Calculated results with some random noise added

Crystal  Space group  Case  Method  Remark  Result
α-Al2O3  -  nearest-neighbour pair of the Zn-on-Al substitution and C substituting for Al  approximate HSE06  C_Al–Zn_Al(-3) has rearranged away from the named sites; the host may rearrange around C_Al–Zn_Al(-3)  position of the -2/-3 level above the VBM 5.95 eV
2H-MoS2  P63/mmc  nearest-neighbour pair of interstitial H and a single C atom replacing S  approximate HSE06  -  equilibrium binding energy at the conduction band's bottom 3.74 eV
quartz-type GeO2  -  Si at a Ge site next to a vacant O site  approximate HSE06  -  energy released by the reaction Si_Ge(0) + v_O(0) → Si_Ge–v_O(0) -1.14 eV
α-quartz SiO2  P3221  substitutional C on the Si site adjacent to Ga on the Si sublattice  approximate HSE06  the host may rearrange around C_Si–Ga_Si(+1)  complex binding energy, C_Si(+1) + Ga_Si(0) → C_Si–Ga_Si(+1) 0.66 eV
rhombohedral YOF  -  +4 state of interstitially diffusing Zr  approximate r2SCAN  In r2SCAN the search met a form with two or more host atoms on other elements' sites, 3.4 eV under the path's top; The lowest form's or the saddle's largest moves, in the smaller cell and then in HSE06, add up to over 0.8 Å, so HSE06's value is less sure  long-range migration barrier (within the (0 0 1) plane) 3.61 eV
Mo  -  interstitially diffusing He, bcc  approximate r2SCAN  -  kinetic barrier to long-range diffusion (in all three dimensions) 0.16 eV
4H-SiC  -  C_Si-V_Si complex  approximate HSE06  C_Si–v_Si can rearrange into a lower defect  ε(0/-1) − E_V 1.66 eV
wurtzite ZnO  -  Al on Zn's site next to a vacancy of Zn  approximate HSE06  -  binding energy (positive if they attract) (Fermi level at the valence band's top) 0.08 eV